Estimates for ideal, clean interfaces

Pd₇Se₄(010)/rhombohedral Ga₂O₃(011̄2) | ML-predicted r2SCAN+rVV10 (remark: this method failed a lab check: work of separation) | W_sep 1.03 J m⁻²
Ag₂BaSnSe₄(001)/LuNbO₄(010) | ML-predicted r2SCAN+rVV10 | W_sep 0.45 J m⁻²
Ti₃AlN(111)/BaNbO₃(100) | ML-predicted r2SCAN+rVV10 | W_sep 2.78 J m⁻²
NbIr₃(100)/VIr₃(110) | ML-predicted r2SCAN+rVV10 | W_sep 6.11 J m⁻²
LaSe(100)/Ni₃Se₂(011̄2) | ML-predicted r2SCAN+rVV10 | W_sep 1.17 J m⁻²
Ce(001) bonded to Mn5Si3-structured Ti₅Si₃(101̄0) | ML-predicted r2SCAN+rVV10 (remark: this method has passed no lab check, and failed one on pairs that react) | W_sep 2.7 J m⁻²
CaCd₂P₂(0001)/AlSb(111)A | ML-predicted r2SCAN+rVV10 | W_sep 1.09 J m⁻²
Imma BaPbO3(121) on Fd-3m CoCr2O4(100) | ML-predicted r2SCAN+rVV10 | W_sep 2.11 J m⁻²